Estimates, from a fitted model

ML-estimated bandgap [electron-volts]:
Li4H6Fe2As4S13 is 1.95
Dy1.9Pd0.1O3 is 3.36
Zn0.95Cd0.05O is 3.07
Ga0.99Ge0.01Se is 2.10
Tl4MnI6 is 2.72
Na6Pd3Br14Cl2 is 1.56
Ca4B2N4O is 4.10
CrGaK2Se4 is 1.43
Ba4Sb3Te4.8Se3.2Cl is 0.99
In2AgAsSe2 is 0.79
Zn0.1Pb0.9Br2 (Pnma, #62) is 3.58
PrSrPO is 1.72
PbWO3.97K0.03 is 4.19
Yb4Ti(SeO)4 is 0.88
RbLaZnS3 is 3.43
Ag2In2SeS3 is 1.76